Neural-network predictions for real and hypothetical materials.

Calculations on a barium-on-gold antisite defect in BaCa4Au2O8 (I4/mmm) (at the defect's most favorable μ limit) with ML-r2SCAN with HSE06 band edges (remark: further charges may be stable) yield a defect formation energy with EF halfway between the VBM and CBM of 4.57 eV.